{"formula": "Hf2Ga3/α-Ga2O3(0001) stack", "xc": "ML-r2SCAN meta-GGA", "specific interfacial energy [J/m2]": -1.44}
{"formula": "Ba2MgBiSb", "sg": "No. 36", "case": "substitutional Al impurity at the Mg site", "xc": "ML-r²SCAN+rVV10 with HSE06 band edges", "remark": "further charges may be stable", "(+/0) CTL above the VBM [eV]": 1.12}